# Output of a DFT surrogate for real and hypothetical materials (not calculations)

ML-r2SCAN+rVV10 predicts that the (0001) surface of Cu5Ga (P-62m) has a work function of 4.9 eV.